Estimates from a network trained on simulations for real and hypothetical materials (not calculations):

PtCaO3 (R-3), (0001) surface | ML-DFT (r2SCAN) | ionization energy: 3.22 eV
Ag2BaGeS4 (Pmn21), Ag and Ba on each other's sites, charge: 0 | ML-DFT (r2SCAN) | swap energy ΔE_swap for two nearby atoms: 1.22 eV
Ni₂ZnAl (Fm3̄m) | ML-DFT (r2SCAN) | plasma frequency: 7.27 eV
NiSe (Cc), (010) facet | ML-DFT (r2SCAN) | vacuum work function: 5.40 eV
amorphous Ge32Zr11Te49Se8 | ML-r2SCAN+rVV10 (remark: a learned potential made the glass) | E: 27.3 GPa
Y₃O₄F (C2/m), (101̄) facet | ML-DFT (r2SCAN) | surface energy σ: 0.88 J m⁻²
cubic PbSe(111) with a tetragonal TiAl(101) overlayer | ML-r2SCAN+rVV10 (remark: this method failed a lab check) | interface separation energy: 1.19 J m⁻²
La₅CuBi₃ (P6₃/mcm), (112̄2) facet | ML-r2SCAN+rVV10 | vacuum work function: 3.14 eV
NiAl(110)–SnO monolayer interface | ML-r2SCAN+rVV10 with HSE06 band edges (remark: this method failed a lab check) | n-type barrier height: 1.41 eV
Sn₀.₁₂₅Ge₀.₈₇₅/Ge₀.₁₈₇₅Si₀.₈₁₂₅ heterostructure, coherently strained to (001)-oriented Si₀.₂₅Ge₀.₇₅ | ML-HSE06 + SOC (remark: this method failed a lab check) | valence band offset E_v(Ge₀.₈₇₅Sn₀.₁₂₅) − E_v(Si₀.₈₁₂₅Ge₀.₁₈₇₅): 0.83 eV
glassy Hf₁₉.₂Nb₁₀.₇Ti₁.₆O₆₈.₅ | ML-r2SCAN+rVV10 (remark: a learned potential made the glass) | E: 120 GPa
MnO₂ (P2₁), (101̄) facet | ML-r2SCAN+U | ionization energy: 7.32 eV
Mg₄SiN₄ (P1̄) | ML-DFT (r2SCAN) | r2SCAN-BTE orientationally averaged lattice thermal conductivity at 300 K in the isotopically pure limit: 11.5 W/(m K)
amorphous Ge27Nb36S37 | ML-r2SCAN+rVV10 (remark: a learned potential made the glass) | E: 85 GPa
Nb₇Mn₆ (R3̄m) | ML-DFT-PBEsol | elastic shear modulus: 73 GPa
film of amorphous Ga₀.₇Nb₀.₃O₁.₈ on 4H-SiC | ML-r2SCAN with hybrid band edges (remark: a learned potential made the glass; this method failed a lab check) | electron barrier height: -0.06 eV